Formula	Functional	Remark	Result
amorphous Sb27As38Te31Se4	ML-r²SCAN+D3	a learned potential made the glass	predicted gap without tail states 1.03 eV
amorphous (Sc2O3)0.25(SiO2)0.437(SrO)0.312	ML-r2SCAN meta-GGA	a learned potential made the glass	predicted gap with tail states 4.30 eV
amorphous Si0.41La0.36Al0.19Ti0.04O1.09N0.42	ML-r2SCAN meta-GGA	a learned potential made the glass	predicted gap with tail states 2.88 eV
amorphous Si0.61Ti0.29Mg0.1O1.22N0.45	ML-r2SCAN meta-GGA	a learned potential made the glass	predicted gap with tail states 2.08 eV
amorphous Si77Ta23 oxynitride with 23% N	ML-HSE06 hybrid DFT	a learned potential made the glass	predicted gap with tail states 3.49 eV
amorphous Si70Y26Al4 oxide	ML-HSE06 hybrid DFT	a learned potential made the glass	predicted gap with tail states 5.86 eV
amorphous Ge79Al21 oxide	ML-HSE06 hybrid DFT	a learned potential made the glass	predicted gap with tail states 4.73 eV
amorphous As72Sc28 oxide	ML-r2SCAN meta-GGA	a learned potential made the glass	predicted gap with tail states 3.53 eV
amorphous Si67Al33 oxynitride with 40% N	ML-HSE06 hybrid DFT	a learned potential made the glass	predicted gap with tail states 4.53 eV
amorphous (La2O3)0.379(SiO2)0.317(MgO)0.303	ML-HSE06 hybrid DFT	a learned potential made the glass	predicted gap with tail states 5.23 eV
amorphous (SiO2)0.71(Y2O3)0.148(Al2O3)0.142	ML-r2SCAN meta-GGA	a learned potential made the glass	predicted gap with tail states 4.67 eV
amorphous Sc0.78Si0.22O0.91N0.47	ML-HSE06 hybrid DFT	a learned potential made the glass	predicted gap with tail states 3.84 eV
amorphous Al0.57Si0.38Sr0.05O1.15N0.34	ML-HSE06 hybrid DFT	a learned potential made the glass	predicted gap with tail states 4.41 eV
amorphous Al13Ge11As8Se68 (at.%)	ML-r²SCAN+D3	a learned potential made the glass	predicted gap without tail states 1.75 eV
amorphous Ga7Ge12Se63Te18	ML-HSE06 hybrid DFT	a learned potential made the glass	predicted gap without tail states 1.83 eV
amorphous As42Ga5Se53	ML-r²SCAN+D3	a learned potential made the glass	predicted gap without tail states 1.61 eV
amorphous (SiO2)0.605(MgO)0.233(Al2O3)0.11(Ta2O5)0.052	ML-HSE06 hybrid DFT	a learned potential made the glass	predicted gap with tail states 5.36 eV
amorphous Sb9Te11Se80 (at.%)	ML-r²SCAN+D3	a learned potential made the glass	predicted gap without tail states 1.20 eV
amorphous Ga10Ge7Sb15Se68 (at.%)	ML-HSE06 hybrid DFT	a learned potential made the glass	predicted gap without tail states 1.90 eV
amorphous (Y2O3)0.429(SiO2)0.443(TiO2)0.129	ML-HSE06 hybrid DFT	a learned potential made the glass	predicted gap with tail states 4.82 eV
amorphous Si0.78La0.14Sc0.08O1.35N0.36	ML-HSE06 hybrid DFT	a learned potential made the glass	predicted gap with tail states 4.64 eV
amorphous (Al2O3)0.348(MgO)0.582(Sc2O3)0.071	ML-r2SCAN meta-GGA	a learned potential made the glass	predicted gap with tail states 3.85 eV
amorphous Y40Si37Al23 oxynitride with 11% N	ML-r2SCAN meta-GGA	a learned potential made the glass	predicted gap with tail states 3.88 eV
amorphous Ge34Si27Te14S25 (at.%)	ML-HSE06 hybrid DFT	a learned potential made the glass	predicted gap without tail states 1.72 eV